Estimated by a model fitted to DFT

crystal & functional & remark & work of separation (WoS) [J m-2] \\
\hline
Pm-3m NdCd (100)/P3121 IrGe4 (10-10) & estimated r2SCAN+rVV10 & - & 2.91 \\
I4/m Ti4O5 (001)/I-42d silica (001) & estimated r2SCAN+rVV10 & this method failed a lab check: work of separation & 2.07 \\
I-42d copper indium diselenide (101)/I4/mmm Rb2HgO2 (001) & estimated r2SCAN+rVV10 & - & 0.21 \\
I4/mmm Y2BiO2(001) on Pmmn Ag3Sn(001) & estimated r2SCAN+rVV10 & - & 2.26 \\
P6422 tantalum disilicide (0001)/Pm-3m NdHg (111) & estimated r2SCAN+rVV10 & - & 2.51 \\
P4/mcc NbTe4(110) on Fd-3m ScNi2(110) & estimated r2SCAN+rVV10 & - & 2.62 \\
I4/mmm Y2BiO2 (101)/P-3m1 hafnium ditelluride (0001) & estimated r2SCAN+rVV10 & - & 0.73 \\
Pm-3m ScPd3 (100)/Pnma Ru2Si (001) & estimated r2SCAN+rVV10 & - & 3.68 \\